Estimated by a model fitted to DFT

Crystal; Method; Remark; Work of separation W_sep [J m-2]
cubic Pb(110)/cubic ZnFe2O4(110); surrogate r²SCAN+rVV10; this method failed a lab check: work of separation; 1.2
trigonal HfTe2(0001)/hexagonal BaAl2O4(0001); surrogate r²SCAN+rVV10; this method failed a lab check: work of separation; 0.4
Bi(0001)/ScB2(10−11) interface; surrogate r²SCAN+rVV10; this method has passed no lab check, and failed one on pairs that react; 1.2
cubic Nb3Au(100)/cubic Nb(100); surrogate r²SCAN+rVV10; -; 4.4
Co(0001)/Ni2Si(101) interface; surrogate r²SCAN+rVV10; this method has passed no lab check, and failed one on pairs that react; 4.2
Cr(110)/RhSi(001) interface; surrogate r²SCAN+rVV10; this method has passed no lab check, and failed one on pairs that react; 3.8
cubic Ac(111)/hexagonal Os(10-10); surrogate r²SCAN+rVV10; -; 3.9
trigonal Sb2Te(0001)/cubic LaRu2(100); surrogate r²SCAN+rVV10; -; 2.1
cubic Cs2GeF6(111)/cubic Cu2O(111); surrogate r²SCAN+rVV10; -; 0.2
tetragonal Mo5Ge3(100)/cubic V(100); surrogate r²SCAN+rVV10; -; 3.7
P6/mmm SrPd5(10-10) on P6/mmm ScB2(11-20); surrogate r²SCAN+rVV10; -; 4.7
monoclinic Pt3Si(110)/hexagonal Sc2O2S(0001); surrogate r²SCAN+rVV10; this method failed a lab check: work of separation; 1
P4/mmm TiAl(001) on Cmcm CrB(111); surrogate r²SCAN+rVV10; -; 4.9
orthorhombic BaMgF4(010)/tetragonal GeO2(110); surrogate r²SCAN+rVV10; -; 0.5
orthorhombic LaAsTe(101)/rhombohedral Sr2NI(11-20); surrogate r²SCAN+rVV10; -; 1.1
orthorhombic BaAg2(121)/cubic LaMg2(100); surrogate r²SCAN+rVV10; -; 1.4